Estimated by a model fitted to DFT

| compound | functional | remark | work of separation [J/m²] |
|---|---|---|---|
| Ag(001) on top of MgAl2O4(001) | estimated r²SCAN+rVV10 | this method failed a lab check: a work of adhesion's change between two substrates | 0.72 |
| Co(0001) on KBr(110) (rock salt structure) | estimated r²SCAN+rVV10 | this method failed a lab check: a work of adhesion's change between two substrates | 0.49 |
| TaAs2(20-1)/VTc(111) | estimated r²SCAN+rVV10 | - | 3.46 |
| V3B2(100)/Ag2F(01-11) | estimated r²SCAN+rVV10 | - | 2.98 |
| P63/mmc Mg(0001) on P3121 IrGe4(0001) | estimated r²SCAN+rVV10 | - | 2.05 |
| NbIr(110)/Pt2Te3(0001) | estimated r²SCAN+rVV10 | - | 2.15 |
| Pt3Sn(111) on top of Al-terminated Nb2AlC(0001) | estimated r²SCAN+rVV10 | this method has passed no lab check, and failed one on pairs that react | 3.96 |
| Pt(001) on top of Ti2N(110) | estimated r²SCAN+rVV10 | this method has passed no lab check, and failed one on pairs that react | 5.18 |
| R-3m YOF(0001) on P63/mmc InGaO3(10-12) | estimated r²SCAN+rVV10 | - | 1.17 |
| TaMoN(001)/LaSb(100) | estimated r²SCAN+rVV10 | - | 1.16 |
| P-4m2 InGaP2(001) [zincblende (100)] on Fm-3m MgSe(100) | estimated r²SCAN+rVV10 | - | 0.87 |
| Pnma GeS(100) on P-3m1 Tm2O2S(0001) | estimated r²SCAN+rVV10 | - | 0.56 |